Neural-network predictions for known or invented materials:

crystal & functional & remark & work of separation W_sep [J/m²] \\
\hline
interface between Au(001) and ThO2(110) (fluorite structure) & ML-r2SCAN+rVV10 & this method failed a lab check & 0.91 \\
Ta(110) on Nb2C(01−11) (anti-CdI2 structure) & ML-r2SCAN+rVV10 & this method failed a lab check & 4.53 \\
interface between Ca(111) and Hf-terminated SrHfO3(101) (orthorhombic perovskite structure) & ML-r2SCAN+rVV10 & this method failed a lab check & 1.36 \\
interface between Co(0001) and PdSi(011) (MnP structure) & ML-r2SCAN+rVV10 & this method failed a lab check & 3.30 \\
interface between RuAl(110) and CoSi2(110) (fluorite structure) & ML-r2SCAN+rVV10 & this method failed a lab check & 4.21 \\
La(111) on Ta-ended TaN(10−12) (tungsten carbide structure) & ML-r2SCAN+rVV10 & this method failed a lab check & 3.02 \\
interface between Au(111) and ZrC(001) (rock salt structure) & ML-r2SCAN+rVV10 & this method failed a lab check & 2.03 \\
interface between Ba(110) and BN(0001) (layered boron nitride structure) & ML-r2SCAN+rVV10 & this method failed a lab check & 0.33 \\